Estimates, from a fitted model

For each compound: ML-estimated Debye temperature [K]; ML-estimated highest phonon frequency ω_max [cm⁻¹]; ML-estimated formation enthalpy [eV/atom]
HfSb, 254 201 -0.73
SrFe2, 245 255 0.17
cobalt phosphoselenide [Pbca, No. 61], 512 428 -0.50
Bi5Pt, 114 127 -0.11
Zr0.69Ti0.31Zn2, 335 275 -0.37
TaNi6Ge6, 377 316 -0.34
Mo5SiC2, 503 668 -0.23
Ba0.25Mg0.75S [Fm-3m, No. 225], 363 355 -1.88
Be0.9903W0.0097, 1329 763 -0.06
LiAlSn, 373 295 -0.26
NiHO3, 460 1861 -0.74
Ce2AlFe3, 262 348 -0.27
VMnSi, 547 458 -0.49
Li6.3Na0.7NiN4, 597 812 -0.47
BaNa2SiSe4, 207 430 -1.40
Sc0.2CuSe4Rh1.8, 201 283 -0.52
Na4Sn2Te5, 153 200 -0.70
Gd11Pt4In9, 214 179 -0.84
MnSb6Pd, 207 189 -0.20
CeRuC2, 372 1005 -0.37
TiAuCu, 298 255 -0.31
Gd2Ti2Se7, 235 279 -1.60
CoCr19S2N4ClSe4, 405 591 -0.47
Ru5P13, 582 521 -0.59